H7Pb2N3O2 [#12] by ML-r2SCAN+rVV10 → m_e* 0.49 m_e
CsVO2N2H4 [P212121] by ML-r²SCAN (remark: without LO-TO splitting) → ω_max(Γ) 3488 cm⁻¹
interface between NbO and Si (110) by ML-r²SCAN → γ_int -0.30 J/m²
Sr3Ca5Cu2Ni2Sn4 [#123] by ML-r²SCAN → intraband plasma frequency 2.64 eV
R-3c Al2O3(0001) on Fm-3m Rb2TeCl6(111) by ML-r2SCAN+rVV10 with HSE06 band edges → VBM of Al2O3 relative to Rb2TeCl6 -0.16 eV
BaY2PdO5 [Pnma], temperature: 300 by ML-r²SCAN → average lattice thermal conductivity κ_L at 300 K without isotope scattering (Boltzmann transport equation, r2SCAN) 2.09 W/m·K
Mn6Ir5Zn [#71] by ML-r²SCAN → shear elastic modulus 105 GPa
glassy Si–Sr–Ti–O–N (24.2 at.% Si, 11.3 at.% Sr, 3.5 at.% Ti, 49.4 at.% O and 11.6 at.% N) by an ML model of a learned potential → density 3.22 g/cm³
In0.25Ga0.75N/Mg0.375Zn0.625O interface, coherently strained to (0001)-oriented GaN by ML-HSE06+SOC (remark: this method failed a lab check) → VBM of In0.25Ga0.75N relative to Mg0.375Zn0.625O 0.52 eV
glassy Al18.4Sr7.6Si7.2La6.8O59.9 by ML-HSE06 (remark: a learned potential made the glass) → estimated energy gap including band tails 5.30 eV
LaNb2Au [#1] by ML-r²SCAN → intraband plasma frequency 2.91 eV
NiSi2 (111) (Fm-3m) on an InBr (010) (Cmcm) substrate by ML-r2SCAN+rVV10 with HSE06 band edges (remark: this method failed a lab check) → n-type SBH 0.87 eV
CaSi(BO3)2 [#148], Nd_Ca by ML-r2SCAN with HSE06 band edges (remark: further charges may be stable; 4f levels left out) → acceptor ionization energy (0/−) 6.79 eV
Sr3PuO6 [#148] by ML-r²SCAN (remark: without LO-TO splitting) → ω_max(Γ) 651 cm⁻¹
HfSn on ZnO(0001) by ML-r2SCAN with HSE06 band edges (remark: this method failed a lab check) → n-type SBH -0.78 eV
amorphous Al51Si33Zr16 oxynitride with 31% N by ML-r2SCAN with HSE06's shift (remark: a learned potential made the glass; this method failed a lab check) → estimated Tauc-plot optical bandgap 4.17 eV
CMn2O6 [P-31m], at 300 K by ML-r²SCAN → κ_L (isotopically pure) 27.9 W/m·K
Y3AlTe6 (010) [#36] by ML-r²SCAN → surface energy γ 0.42 J/m²
Re (0001)/rock salt-structured SrO (110) interface by ML-r2SCAN+rVV10 with HSE06 band edges → n-type SBH 1.33 eV
LaAcNi2Te5 [C2] by ML-r2SCAN+rVV10 → ΔH_f -1.06 eV per atom
glassy Ge15.3Zn6.8W7.1Ga4.8O66 by ML-r2SCAN with HSE06's shift (remark: a learned potential made the glass; this method failed a lab check) → estimated Tauc-plot optical bandgap 4.37 eV
CaSnO3/NaSbO3 interface, coherently strained to (001)-oriented Ba0.5Pb0.5TiO3 by an ML model of a dielectric-dependent hybrid+SOC (remark: this method failed a lab check) → VBM of CaSnO3 relative to NaSbO3 -0.06 eV
Pb (111)/ilmenite-structured MgTiO3 (10−14) interface by ML-r2SCAN+rVV10 with HSE06 band edges → n-type SBH 0.94 eV
Si3N4 (silicon nitride) [#159], C_N by ML-HSE06 (remark: further charges may be stable) → E(+/0) - E_VBM 1.24 eV
MgZn2Se3 (021) [#9] by ML-r²SCAN → surface energy γ 0.48 J/m²
K2CaSnBr6 [#164] by ML-r2SCAN+rVV10 → m_e* 0.83 m_e
Fm-3m ThSe(100) on R-3m NaLuS2(10-14) by ML-r2SCAN+rVV10 with HSE06 band edges (remark: this method failed a lab check) → n-type SBH 0.30 eV
(NH4)3Ga2(SbO4)3 (001) [#15], from the bulk band edges by ML-r²SCAN → ionisation energy 6.45 eV
cadmium silicon phosphide chalcopyrite, Cd_i migration, ion charge: 2, path: the easiest by ML-r2SCAN on a learned potential's paths → activation energy for migration 0.16 eV
glassy Hf18.7Si7.1Nb6.5O67.7 by ML-r2SCAN+rVV10 (remark: a learned potential made the glass) → ΔE_form -3.35 eV per atom
IrSiS [#14], Br_S by ML-r2SCAN with HSE06 band edges (remark: further charges may be stable) → E(+/0) - E_VBM 1.61 eV
Li4UO5 [#87] by ML-r2SCAN+U → m_e* 23.7 m_e